Estimates for ideal, clean interfaces

ML-predicted r2SCAN+rVV10 run on P63/mmc Hf(0001) on Pnma K2SO4(001) (remark: this method failed a lab check: work of separation) finished: interfacial work of separation = 0.65 J m-2
ML-predicted r2SCAN+rVV10 run on film of Bi (0001) on Ru5Si3 (010) finished: interfacial work of separation = 1.71 J m-2
ML-predicted r2SCAN+rVV10 run on film of Cu3Ge (100) on Os (10-10) finished: interfacial work of separation = 4.44 J m-2
ML-predicted r2SCAN+rVV10 run on RuAl (110) on a ZrSiO4 (101) (zircon structure) substrate (remark: this method failed a lab check: a work of adhesion's change between two substrates) finished: interfacial work of separation = 1.36 J m-2
ML-predicted r2SCAN+rVV10 run on film of TiAl (001) on DyNiSb (100) (remark: this method failed a lab check: work of separation) finished: interfacial work of separation = 3.32 J m-2
ML-predicted r2SCAN+rVV10 run on film of Zr5Al3C (0001) on Al (111) finished: interfacial work of separation = 2.76 J m-2
ML-predicted r2SCAN+rVV10 run on Pm-3n Nb3Au(100) on Pm-3m VRh3(100) finished: interfacial work of separation = 5.21 J m-2
ML-predicted r2SCAN+rVV10 run on film of LiZn (110) on SrBiO3 (10-1) (remark: this method failed a lab check: work of separation) finished: interfacial work of separation = 3.06 J m-2
ML-predicted r2SCAN+rVV10 run on Im-3m Cr(110) on Fm-3m LiF(100) (remark: this method failed a lab check: work of separation) finished: interfacial work of separation = 0.39 J m-2
ML-predicted r2SCAN+rVV10 run on film of Cr (110) on InTe (111) finished: interfacial work of separation = 2.02 J m-2
ML-predicted r2SCAN+rVV10 run on I4/mcm Zr2Ni(101) on Pna21 CdP2(100) (remark: this method failed a lab check: work of separation) finished: interfacial work of separation = 2.84 J m-2
ML-predicted r2SCAN+rVV10 run on film of V5Si3 (101) on Ru (0001) finished: interfacial work of separation = 5.4 J m-2
ML-predicted r2SCAN+rVV10 run on film of RuAl (110) on ZrTe (10-10) finished: interfacial work of separation = 1.52 J m-2
ML-predicted r2SCAN+rVV10 run on film of fcc Co (111) on BaMoO3 (111) finished: interfacial work of separation = 3.14 J m-2
ML-predicted r2SCAN+rVV10 run on film of orthorhombic BaTiO3 (100) on Rb2CaH4 (001) finished: interfacial work of separation = 0.7 J m-2
ML-predicted r2SCAN+rVV10 run on Nb (110) on a CaWO4 (112) (scheelite structure) substrate (remark: this method failed a lab check: a work of adhesion's change between two substrates) finished: interfacial work of separation = 1.53 J m-2